Approximate values from a learned model for known or invented materials (not simulated directly)

amorphous hafnium germanium niobium silicon oxide (Ge/(Hf+Ge+Nb+Si) = 0.26, Nb/(Hf+Ge+Nb+Si) = 0.1, Si/(Hf+Ge+Nb+Si) = 0.06) was studied in ML-r2SCAN+rVV10 (remark: a learned potential made the glass), where its formation energy E_f equals -3.1 eV per atom. amorphous gallium lanthanum niobium oxide (La/(Ga+La+Nb) = 0.32, Nb/(Ga+La+Nb) = 0.19) was studied in ML-r2SCAN+rVV10 (remark: a learned potential made the glass), where its formation energy E_f equals -2.8 eV per atom. a-Ge-Te-P (33 at.% Te and 31 at.% P, balance Ge) was studied in ML-r2SCAN+rVV10 (remark: a learned potential made the glass), where its formation energy E_f equals 0.1 eV per atom. Within ML-r2SCAN+rVV10, amorphous As12Ge9Te71Se8 (remark: a learned potential made the glass) is found to have a formation energy E_f of 0.1 eV per atom. Within ML-r2SCAN+rVV10, amorphous Al46Mg30B24 oxide (remark: a learned potential made the glass) is found to have a formation energy E_f of -3.0 eV per atom. Within ML-r2SCAN+rVV10, amorphous hafnium yttrium aluminum oxide (Y/(Hf+Y+Al) = 0.28, Al/(Hf+Y+Al) = 0.17) (remark: a learned potential made the glass) is found to have a formation energy E_f of -3.7 eV per atom. a-Ge-Te (44 at.% Te, balance Ge) was studied in ML-r2SCAN+rVV10 (remark: a learned potential made the glass), where its formation energy E_f equals 0.1 eV per atom. a-HfZrON (33.9 at.% Hf, 4.2 at.% Zr, 33.4 at.% O and 28.5 at.% N) was studied in ML-r2SCAN+rVV10 (remark: a learned potential made the glass), where its formation energy E_f equals -2.8 eV per atom. Within ML-DFT (r2SCAN), amorphous Co70Zr14Hf16 (remark: a learned potential made the glass) is found to have a formation energy E_f of -0.1 eV per atom. a-B0.143C0.798N0.06:H (16 at.% H, ρ = 2.111 g/cm³) was studied in ML-r2SCAN+rVV10 (remark: a learned potential made the glass), where its formation energy E_f equals 0.2 eV per atom. Within ML-r2SCAN+rVV10, a-Co3N (ρ = 2.461 g/cm³) (remark: a learned potential made the glass) is found to have a formation energy E_f of 0.3 eV per atom. a-Fe-B-P (29 at.% B and 26 at.% P, balance Fe) was studied in ML-DFT (r2SCAN) (remark: a learned potential made the glass), where its formation energy E_f equals 0.0 eV per atom.